Estimates for ideal, clean interfaces

## Ir (111) coating on TiAl-terminated antiperovskite-structured Ti3AlC (111)
ML-predicted r²SCAN+rVV10 results
remark: this method has passed no lab check, and failed one on pairs that react
W_sep: 5.9 J/m2